Properties predicted by machine learning for real and hypothetical materials

| Formula | Symmetry | Method | Largest shear d [pC/N] |
|---|---|---|---|
| TlCoAs2O7 | P1 | ML-r2SCAN+U and HSE06 | 22 |
| CaAs2F12 | C2 | ML-r2SCAN+rVV10 and r2SCAN | 13 |
| ZnCrTiSe3S | Imm2 | ML-r2SCAN+rVV10 and r2SCAN | 4 |
| Eu2ZnGe2O7 | P1 | ML-r²SCAN | 9 |
| SrZnTe2O7 | Ama2 | ML-r²SCAN | 7 |
| MnFeAlF6 | P312 | ML-r2SCAN+U and HSE06 | 4 |
| MgGaYTe3Se | P1 | ML-r2SCAN+rVV10 and r2SCAN | 11 |
| Cu2In2SeS3 | C2 | ML-r²SCAN | 6 |
| MgBaS2 | Cm | ML-r²SCAN | 19 |
| FeRhWO6 | P42nm | ML-r2SCAN+U and HSE06 | 5 |
| Ti4Cu4Sn2GePt6 | I-42m | ML-r²SCAN | 4 |
| SrCaAl4O8 | Imm2 | ML-r²SCAN | 14 |